monoclinic CaPd2Sn2 (C2/m) by ML-r²SCAN -> cell volume per atom 22.3 Å3/atom
orthorhombic LaYCo4 (Pmmm) by ML-r²SCAN -> unscreened Drude plasma energy 1.83 eV
Y5Ir2As (I4/mcm) by ML-r²SCAN -> Young's modulus 68 GPa
NiFe3 (Pmmn) by ML-r²SCAN -> unscreened Drude plasma energy 5.89 eV